Estimates for ideal, clean interfaces

P63/mmc Zr(0001) on Fd-3m MgAl2O4(110) | ML-estimated r²SCAN+rVV10 (remark: this method failed a lab check: work of separation) | ideal work of separation 2.13 J m-2